Task: estimate the ML-r²SCAN+rVV10 result for a film of CuZn(110) on Al2SiO5(001) (andalusite structure) (remark: this method failed a lab check).
Answer: interfacial work of separation 0.8 J/m²

Task: estimate the ML-DFT-r2SCAN result for hexagonal Hf2SnC [P63/mmc].
Answer: Drude plasma frequency calculated with r2SCAN 5.3 eV

Task: estimate the ML-DFT-r2SCAN result for the (111) face of tetragonal Ta4CoRh2Au3 [P4/mbm].
Answer: vacuum work function 4.4 eV

Task: estimate the ML-r²SCAN and r²SCAN+rVV10 result for monoclinic BaAu3GaS4 [Pc].
Answer: total (electronic + ionic) dielectric constant 12

Task: estimate the ML-r²SCAN+U result for the (110) surface of CaFeS2 [P-421m] (from the bulk band edges).
Answer: ionization energy 5.0 eV

Task: estimate the ML-DFT-r2SCAN result for Sc and Se on each other's sites in LiScSeS [R3m] (charge: 0).
Answer: formation energy of a close antisite pair 8.0 eV

Task: estimate the ML-r²SCAN+rVV10 with HSE06 band edges result for Rb2S5(001) [P212121] on GaAs(110) [F-43m].
Answer: valence band offset (film relative to the substrate) -1.0 eV

Task: estimate the ML-r²SCAN+rVV10 result for a film of Zn(0001) on Ta2O5(100) (B-type pentoxide structure) (remark: this method failed a lab check).
Answer: interfacial work of separation 0.5 J/m²